Formula; Symmetry; System; Theory; Remark; Result
Pd (palladium); -; dilute solid solution of silver; ML-r²SCAN; -; heat of solution ΔH_sol from the pure element -0.01 eV
non-crystalline Mg-Al-Hf-Ti-O (cation ratio Mg:Al:Hf:Ti = 43:34:13:10); -; -; ML-r2SCAN with HSE06's shift; "a learned potential made the glass; this method failed a lab check"; estimated Eg (Tauc) 4.64 eV
Ti2Pd5Ag4Pb; P4/mmm; -; ML-r²SCAN; -; incompressibility 128 GPa
non-crystalline Hf-doped Ga2O3 (22 cation % Hf); -; -; ML-r²SCAN; a learned potential made the glass; ε(0) 12.9
Ag(100)/monolayer ZrSe2 contact; -; -; ML-r2SCAN+rVV10; -; unrelaxed work of separation W_sep 0.85 J m⁻²
a-Al2O3 with a largely disordered Al3Au overlayer, with 2 O/nm² at the interface; -; -; ML-r²SCAN; a learned potential made the glass; unrelaxed work of separation 2.32 J m⁻²
Ag(001)/KTaO3(110) (cubic perovskite structure); -; -; ML-r2SCAN+rVV10; this method failed a lab check; separation work 0.62 J m⁻²
Pt2YBi3; Pm, monoclinic; -; ML-r²SCAN; -; estimated band gap 0.00 eV
Ca2PbUO6; Fm-3m; -; ML-HSE06; -; ε∞ 4.43
NaFe3Al6Si6O21(BO3)3Cl; R3m, rhombohedral; Cl hopping between interstitial positions, ion charge: -1, path: the easiest; ML-r2SCAN+U on a learned potential's paths; -; activation barrier for hopping 1.26 eV
Ir(111) on LaInO3(001) (orthorhombic perovskite structure); -; -; ML-r2SCAN+rVV10 with HSE06 band edges; -; electron barrier height 1.94 eV
Ba3Sr3LaBi2O11; P-3m1; (10-10) surface; ML-r²SCAN; -; surface energy per unit area 0.61 J m⁻²
Th3N4 (thorium(IV) nitride); Fd-3m, cubic; -; ML-r²SCAN; -; high-frequency dielectric constant ε∞ (r2SCAN) 7.48
amorphous In31Te15Ge7S47; -; -; ML-r2SCAN+rVV10; a learned potential made the glass; Young modulus 34.2 GPa
interface of PbSn0.25Hf0.75O3 with LaLu0.75Al0.25O3, pseudomorphic on BaSnO3(001); -; -; an ML model of a dielectric-dependent hybrid with spin–orbit coupling; this method failed a lab check; valence band discontinuity ΔEv (positive if higher in PbHf0.75Sn0.25O3) 0.20 eV
CaCu16Be7SnSi7Te32; P-42m, tetragonal; -; ML-HSEsol; -; estimated band gap 0.68 eV
P6_3/mmc Er(0001)/I-42d ZnSnP2(110); -; -; ML-r2SCAN+rVV10 with HSE06 band edges; "this method failed a lab check; 4f levels left out"; electron barrier height 0.75 eV
interface of AlAs with InP, pseudomorphic on In0.375Ga0.625As(001); -; -; ML-HSE06 with spin–orbit coupling; this method failed a lab check; conduction band discontinuity ΔEc (positive if higher in InP) -0.32 eV
Bi4MoTeO12; P21; -; ML-r²SCAN; -; E_f -1.46 eV per atom
BaNbSbO6; P-31c, trigonal; W-for-Nb substitution; ML-r2SCAN with HSE06 band edges; further charges may be stable; (+1/0) charge transition level above the VBM 3.31 eV
1T-TaSe2/monolayer BiOBr contact; -; -; ML-r2SCAN+rVV10 with HSE06 band edges; this method failed a lab check; electron barrier height 0.17 eV
TaIr5Zn2; I4/mmm, tetragonal; -; ML-PBEsol; -; incompressibility 287 GPa
Mn2Ga6P; Pmm2, orthorhombic; -; ML-r²SCAN; -; Drude plasma energy ħΩ_p 3.10 eV
Dy3Al2In2Cu3Sb8; I-42d; -; ML-r2SCAN+rVV10; -; orientation-averaged linear expansion coefficient α(300 K) 11.9 ppm/°C